Machine-learning estimates, not calculations

compound  space group  system  functional  remark  result
anatase TiO2  I41/amd  N on O's site next to Sc on Ti's site  ML-estimated HSE06  -  binding energy (positive if they attract) (between neutral defects) 1.19 eV
4H-SiC  P6$_{3}$mc, hexagonal  Ca-O pair (Ca$_{Si}$–O$_{C}$)  ML-estimated HSE06  -  binding energy (positive if they attract) (between neutral defects) 6.12 eV
m-ZrO$_{2}$  -  As-Zr pair (As$_{Zr}$–Zr$_{i}$)  ML-estimated HSE06  -  binding energy (positive if they attract) (As_Zr(-1) + Zr_i(+4) → As_Zr–Zr_i(+3)) 2.36 eV
monoclinic HfO$_{2}$  P2$_{1}$/c, monoclinic  B-O pair (B$_{Hf}$–O$_{i}$)  ML-predicted HSE06  shallow levels aren't counted  transition level above valence band (+1/0) 1.32 eV
zinc-blende AlAs  F-43m  Ge on Al's site next to Zr on Al's site  ML-estimated HSE06  -  binding energy (positive if they attract) (Fermi level at the valence band's top) -0.29 eV
c-BN  -  C-Ni pair (C$_{B}$–Ni$_{i}$)  surrogate HSE06  shallow levels aren't counted  transition level above valence band (+1/0) 4.04 eV
alpha-Al$_{2}$O$_{3}$  R$\bar{3}$c, rhombohedral  Co-O pair (Co$_{i}$–O$_{i}$)  surrogate HSE06  shallow levels aren't counted  transition level above valence band (0/-1) 4.43 eV
wurtzite GaN  P6$_{3}$mc, hexagonal  As-Nb pair (As$_{Ga}$–Nb$_{Ga}$)  estimated HSE06  -  binding energy (positive if they attract) (between neutral defects) 0.69 eV
rock-salt MgO  -  Mn-Ti pair (Mn$_{Mg}$–Ti$_{Mg}$)  ML-predicted HSE06  shallow levels aren't counted  transition level above valence band (0/-1) 5.71 eV
beta-Si$_{3}$N$_{4}$  -  Zr-O pair (Zr$_{Si}$–O$_{i}$)  surrogate HSE06  -  binding energy (positive if they attract) (between neutral defects) 0.95 eV
ZB InP  -  Ca-Si pair (Ca$_{In}$–Si$_{P}$)  estimated HSE06  shallow levels aren't counted  transition level above valence band (0/-1) 0.21 eV
wurtzite AlN  -  Mn-Zn pair (Mn$_{Al}$–Zn$_{Al}$)  ML-HSE06  shallow levels aren't counted  transition level below conduction band (-1/-2) 2.59 eV
zinc-blende ZnSe  -  Sn$_{i}$ diffusion, q = 0  surrogate HSE06  -  migration barrier 0.75 eV
GeO2  P3121  Nb migration by the interstitial mechanism, α-quartz, charge +5  ML-predicted r2SCAN  -  migration barrier 1.35 eV
2H-WSe2  P63/mmc  La on W's site next to Li on W's site  ML-estimated HSE06  shallow levels aren't counted  transition level above valence band (-1/-2) 0.83 eV
cubic Y$_{2}$O$_{3}$  Ia$\bar{3}$, cubic  C-vacancy pair (C$_{O}$–v$_{O}$)  ML-HSE06  -  binding energy (positive if they attract) (C_O(+6) + v_O(+2) → C_O–v_O(+8)) -2.97 eV
cubic diamond (C)  -  Sc substitutional neighboring vanadium at an interstitial site  surrogate HSE06  -  binding energy (positive if they attract) (Sc_C(-1) + vanadium_i(0) → Sc_C–vanadium_i(-1)) 1.82 eV
monoclinic Ga$_{2}$O$_{3}$  -  B-Be pair (B$_{Ga}$–Be$_{Ga}$)  estimated HSE06  shallow levels aren't counted  transition level above valence band (+2/+1) 0.41 eV
monoclinic HfZrO$_{4}$  Pc, monoclinic  Si-O pair (Si$_{Hf}$–O$_{i}$), chemically ordered alloy  ML-estimated HSE06  -  binding energy (positive if they attract) (Si_Hf(-1) + O_i(-2) → Si_Hf–O_i(-3)) 0.31 eV
SnO2  P42/mnm  As migration by the interstitial mechanism, rutile, charge +1  ML-r2SCAN  -  migration barrier 0.75 eV
zinc-blende GaAs  F-43m  Zn on Ga's site next to interstitial Cu  ML-predicted HSE06  -  binding energy (positive if they attract) (Fermi level at mid-gap) 0.51 eV
c-In$_{2}$O$_{3}$  -  Hf-S pair (Hf$_{In}$–S$_{O}$)  estimated HSE06  shallow levels aren't counted  transition level above valence band (+5/+3) 0.54 eV
zircon (ZrSiO$_{4}$)  -  Mg-Ti pair (Mg$_{Si}$–Ti$_{Si}$)  estimated HSE06  -  binding energy (positive if they attract) (between neutral defects) 0.41 eV
2H-MoS$_{2}$  P6$_{3}$/mmc, hexagonal  C-Mn pair (C$_{S}$–Mn$_{Mo}$)  ML-estimated HSE06  shallow levels aren't counted  transition level above valence band (+1/0) 0.13 eV